Surrogate-model predictions for real and hypothetical materials (not first-principles results)

ML-r²SCAN+rVV10 gives Ca$_{2}$S$_{2}$Bi$_{2}$As [#139] a (ρλ)_max (worst transport axis) of 117 ×10⁻¹⁶ Ω m². ML-r²SCAN+rVV10 gives H29C19BrN4O13 [P-1] a heat of formation with spin-orbit effects included of -0.42 eV atom⁻¹.